Predictions of a model fitted to DFT for real and hypothetical materials (not calculations).

| Formula | Space group | System | Functional | Remark | (0/-1) level relative to the valence band maximum [eV] |
|---|---|---|---|---|---|
| Mg2Cd2TeSe3 | C2 | Br on Te's site | ML-r²SCAN+rVV10 with HSE06 band edges | further charges may be stable | 2.49 |